Compound, Symmetry, Case, Functional, Remark, Result
Ca2SiO4, P2_1/c, "O_i, in the growth limit that most favours this defect", ML-r²SCAN with HSE06 band edges, further charges may be stable, ΔHf (EF = E_VBM + Eg/2) 1.82 eV
amorphous SiO2/HfO2 with an oxide layer of 50% Ga and 50% Yb, -, -, ML-DFT-r2SCAN, a learned potential made the glass; this method failed a lab check; the HfO2 is largely crystalline, Vth shift -0.069 V
CaMgHfO4, Pnma, -, "ML-r²SCAN, quasi-harmonic to first order", -, r2SCAN-calculated average linear thermal expansivity at T = 300 K 9.8 10⁻⁶/K
(010) CuP2O6 surface, Pmna, -, ML-DFT-r2SCAN, -, surface energy 0.45 J m-2
Zn0.125Cd0.875S0.1875Se0.8125/MgSe0.3125Te0.6875 on In0.75Al0.25As(001), -, -, ML-HSE06 + spin-orbit coupling, this method failed a lab check, band offset CBM(MgSe0.3125Te0.6875) − CBM(Zn0.125Cd0.875S0.1875Se0.8125) 1.46 eV
P4/mbm Mo3B2(110) on R3m InGaZnO4(11-20), -, -, ML-r²SCAN+rVV10 with HSE06 band edges, this method failed a lab check, electron injection barrier -0.05 eV
melt-quenched amorphous Ta49S51, -, -, ML-DFT-r2SCAN, a learned potential made the glass, static relative permittivity εr 17.0
(110) InGa2CoO6 surface, C2/c, -, ML-DFT-r2SCAN, -, valence band maximum below the vacuum level 6.30 eV
Mg8ZnSe9, P3m1, Zn_Mg, ML-DFT-HSE06, further charges may be stable, (1+/0) donor level above the valence band 0.01 eV
Ta3Sn on amorphous HfO2, -, -, ML-DFT-r2SCAN, a learned potential made the glass; this method failed a lab check, "effective gate work function φm,eff 4.02 eV"
ZnIn11W12O48, Amm2, -, ML-r²SCAN+U, -, predicted energy band gap 1.41 eV
Mn(NbO3)2, Pa-3, "v_O^×, at the O-rich extreme", ML-r²SCAN+U, -, E_f 5.60 eV
Na2MnSnCl6, R3, -, ML-r²SCAN+U+rVV10, -, electron effective mass m* 2.8 m₀
BaGaThN3, C2/c, -, ML-DFT-HSE06, -, predicted energy band gap 2.86 eV
Y3IrO6, R-3, -, ML-r²SCAN0, -, ε(0) 11.6
Zr5SiSb3, P6_3/mcm, -, ML-DFT-PBEsol, -, predicted energy band gap 0.00 eV
a-SiO2/a-HfO2 heterostructure with a ternary oxide interlayer of 50 cation% Sc and 50 cation% Nd, -, -, ML-DFT-r2SCAN, a learned potential made the glass; this method failed a lab check; the HfO2 is largely crystalline, Vth shift -0.377 V
jervisite (NaScSi2O6), -, -, ML-DFT-r2SCAN, -, ε(0) 8.6
largely disordered LuSr on amorphous HfSiO4, -, -, ML-DFT-r2SCAN, a learned potential made the glass; this method failed a lab check, "effective gate work function φm,eff 3.55 eV"
K2Mg3SiP4, C222, -, ML-DFT-HSE06, -, predicted energy band gap 2.03 eV
amorphous HfSiO4 with a CrNb metal gate, -, -, ML-DFT-r2SCAN, a learned potential made the glass, work of adhesion Wad for rigid separation 1.96 J m-2
Na0.5Ag0.5NbO3/PbSnO3 heterojunction grown on LaInO3(001), -, -, an ML model of a dielectric-dependent hybrid + spin-orbit coupling, this method failed a lab check, band offset VBM(Na0.5Ag0.5NbO3) − VBM(PbSnO3) 0.11 eV
AuSiNS, Pna2_1, -, ML-DFT-r2SCAN, -, optical dielectric constant 6.34
Cr(100)/WSi2N4 monolayer junction, -, -, ML-r²SCAN+rVV10, -, work of adhesion W_adh for rigid separation 1.25 J m-2